{"formula": "Ge3MoO6", "sg": "R3c", "case": "(11-20) surface, from the bulk band edges", "xc": "ML-r2SCAN+U", "ionization energy [eV]": 6.07}
{"formula": "(001)-oriented AtBrSr surface", "sg": "Pnma, No. 62", "case": "from the bulk band edges", "xc": "ML-r2SCAN+rVV10", "ionization energy [eV]": 6.44}
{"formula": "(20-25)-oriented Na3PuS8Sc3 surface", "sg": "R-3m, No. 166", "case": "from the bulk band edges", "xc": "ML-r2SCAN+rVV10", "ionization energy [eV]": 5.48}
{"formula": "(110)-oriented Br8CsRbTl2 surface", "sg": "I-4, No. 82", "case": "from the bulk band edges", "xc": "ML-HSE06", "ionization energy [eV]": 7.54}